# Surrogate-model predictions for real and hypothetical materials (not calculations)

Al4 As4 S1 Zn1 (Cc) by ML-HSE → electronic contribution to the dielectric constant 7.62
B2 Fe1 K3 O12 Si3 (P31c) by ML-HSE → electronic contribution to the dielectric constant 2.64
Cu1 O1 Tl1 (Cccm) by ML-r²SCAN+U+rVV10 and HSE06 → electronic contribution to the dielectric constant 6.65
C3 Ca1 K2 Mg1 O9 (R3) by ML-r²SCAN → electronic part of the relative permittivity at the r²SCAN level 2.47
La1 Li1 O6 Ra1 Te1 (F-43m) by ML-r²SCAN → electronic part of the relative permittivity at the r²SCAN level 3.95
Ge2 I2 O7 Pb2 (P-3) by ML-HSE → electronic contribution to the dielectric constant 4.01
As2 Gd1 Lu1 O8 (C2/m) by ML-r²SCAN+U and HSE06 → electronic contribution to the dielectric constant 3.18
Rh2HgSiTe2Se2 (P1) by ML-r²SCAN → electronic part of the relative permittivity at the r²SCAN level 20.2
C2 Li1 Na1 Pt1 (P1) by ML-r²SCAN → electronic part of the relative permittivity at the r²SCAN level 10.8
Ba1 Ni1 O7 P2 (P21/c) by ML-HSE → electronic contribution to the dielectric constant 2.76
Sn2Sb2Te5 (P-3m1) by ML-r²SCAN → electronic part of the relative permittivity at the r²SCAN level 31.7
Cd2 O7 P1 V1 (Cm) by ML-HSE → electronic contribution to the dielectric constant 3.46
O9 Ta3 Y1 (P21/m) by ML-HSE → electronic contribution to the dielectric constant 4.50
Co5 Cr5 Cu1 Mn1 O24 (P1) by ML-r²SCAN → electronic part of the relative permittivity at the r²SCAN level 6.80
SrSc3Mn3CrO12 (R3) by ML-HSE → electronic contribution to the dielectric constant 6.28
Bi2 Mo1 O6 (C2/m) by ML-HSE → electronic contribution to the dielectric constant 5.97